Estimated by a model fitted to DFT

formula & theory & remark & work of separation [J/m²] \\
\hline
P6/mmm BaAg5(0001) on Pm-3m BaNbO3(110) & ML-estimated r²SCAN+rVV10 & - & 1.13 \\
SrRuO$_3$(010) (Pnma)/TlBr(100) (Pm$\bar{3}$m) junction & ML-estimated r²SCAN+rVV10 & this method failed a lab check: work of separation & 0.76 \\
Cmcm LaRh(001) on Fm-3m InTe(100) & ML-estimated r²SCAN+rVV10 & - & 1.73 \\
Pnma GeSe(100) on P4/nmm SnO(001) & ML-estimated r²SCAN+rVV10 & - & 0.35 \\
PdCoO$_2$(01$\bar{1}$5) (R$\bar{3}$m)/Ti$_3$Se$_4$(10$\bar{1}$0) (P6$_3$/m) junction & ML-estimated r²SCAN+rVV10 & - & 2.32 \\
LaCd(100) (Pm$\bar{3}$m)/LiCl(100) (Fm$\bar{3}$m) junction & ML-estimated r²SCAN+rVV10 & this method failed a lab check: work of separation & 0.46 \\
P4/mbm Mo3B2(100) on I4/mmm TiH2(112) & ML-estimated r²SCAN+rVV10 & - & 3.84 \\
P42/mnm MnO2(110) on I4/mcm RbN3(101) & ML-estimated r²SCAN+rVV10 & - & 0.94 \\
P6/mmm YB2(10-11) on P3121 GeO2(10-11) & ML-estimated r²SCAN+rVV10 & this method failed a lab check: work of separation & 3.11 \\
R-3m CuRhO2(01-12) on Pnma Mg2SiO4(100) & ML-estimated r²SCAN+rVV10 & - & 1.53 \\
AlP(111)B (F$\bar{4}$3m)/TlSbTe$_2$(0001) (R$\bar{3}$m) junction & ML-estimated r²SCAN+rVV10 & - & 0.3 \\
YSe(100) (Fm$\bar{3}$m)/W(100) (Im$\bar{3}$m) junction & ML-estimated r²SCAN+rVV10 & - & 1.96 \\
RuS$_2$(100) (Pa$\bar{3}$)/KNiF$_3$(100) (Pm$\bar{3}$m) junction & ML-estimated r²SCAN+rVV10 & - & 0.8 \\
Nb$_3$Al$_2$C(110) (P4$_1$32)/TbZn(110) (Pm$\bar{3}$m) junction & ML-estimated r²SCAN+rVV10 & - & 3.13 \\
HfH$_2$(101) (I4/mmm)/Cs$_2$PtC$_2$(10$\bar{1}$0) (P$\bar{3}$m1) junction & ML-estimated r²SCAN+rVV10 & this method failed a lab check: work of separation & 0.35 \\
Mo(100) (Im$\bar{3}$m)/BeO(10$\bar{1}$0) (P6$_3$mc) junction & ML-estimated r²SCAN+rVV10 & this method failed a lab check: work of separation & 1.37 \\